Surrogate-model predictions for known or invented materials.

[ML-HSE06 + spin-orbit coupling] InAs0.625P0.1875Sb0.1875–AlSb heterointerface on GaSb(001): estimated band gap E_g of InAs0.625P0.1875Sb0.1875 = 0.21 eV
[ML-HSE06 + spin-orbit coupling] Ga0.5625Al0.4375As–Al0.9375In0.0625As heterointerface on GaAs(001): estimated band gap E_g of Al0.4375Ga0.5625As = 1.9 eV